Estimates only: a machine-learned model predicted what each named method would give, and no value below is a calculation or measurement. Some random noise has been added.

The surrogate HSE06 functional places the binding energy (isolated defects minus complex) for neutral defects for a Sc–Mo defect pair (Scᵢ–Moᵢ) in θ-Al₂O₃ (C2/m, No. 12) at 1.2 eV.
Surrogate HSE06 puts the pairing energy (positive if bound) for neutral defects for the As–S complex (As$_{Si}$–S$_{O}$) in zircon (ZrSiO$_4$) at -0.31 eV.
We consider the complex formed by a substitutional Sn dopant and a substitutional vanadium dopant in cubic carbon (Fd3̄m), for which the surrogate HSE06 pairing energy (neutral defects, positive means attraction) is 1.9 eV.
We consider a nearest-neighbor P_O–W_Be pair in wurtzite BeO, for which the surrogate HSE06 E_b (neutral defects, positive = bound) is about 7.26 eV.
Surrogate HSE06 | interstitial Nb next to interstitial Ti in 3C-SiC (F-43m) | binding energy of the complex (> 0 is attractive) for neutral defects | 2.9 eV
For a complex of a single N adatom and a single B atom replacing Mo at nearest-neighbour separation in MoSe2 monolayer (remark: all defects neutral), the defect-defect binding energy at the surrogate HSE06 level of theory is about 2.14 eV.
Within surrogate HSE06, the defect binding energy (pair and separate parts all uncharged, positive means bound) for a pair of adjacent defects in MoSe2 monolayer comprising one Sb atom in place of a host Mo atom and Ge occupying one Mo site comes to about 0.6 eV.
For Mn on B's site next to Ni on B's site in cubic BAs (F-43m), the surrogate HSE06 pair binding energy for neutral pair from neutral constituents (positive means attraction) is 0.65 eV.
The predicted binding energy (positive if they attract) (between neutral defects) for the (Ru_{Mo} + H_{S}) complex in 2H-molybdenum disulphide, using surrogate HSE06, is about 0.87 eV.
For the Ti–Si complex (Ti$_\text{i}$–Si$_\text{Te}$) in zinc telluride (ZnTe), the surrogate HSE06 association energy for neutral pair from neutral constituents (isolated defects minus complex) is about 3.20 eV.
Q: What is the surrogate HSE06 complex binding energy (neutral pair from neutral constituents, isolated defects minus complex) for a Fe interstitial defect adjacent to a Ti interstitial defect (Feᵢ–Tiᵢ) in tetragonal GeO₂? A: 0.1 eV.
For Ag on N's site next to As on O's site in sinoite (Si2N2O), we find the surrogate HSE06 binding energy (positive if they attract) (between neutral defects) to be about 1.4 eV.
The surrogate HSE06 result for the complex binding energy (neutral defects, positive means attraction) of Ge_{W}–Ba_{W} in 2H-tungsten diselenide is 1.18 eV.
